Q: What does ML-r²SCAN+rVV10 with HSE06 band edges give for the Fm$\bar{3}$m NaBr(110)/P6$_{3}$mc InN(10$\bar{1}$0) heterojunction?
A: The valence offset (film less substrate) is -1.83 eV.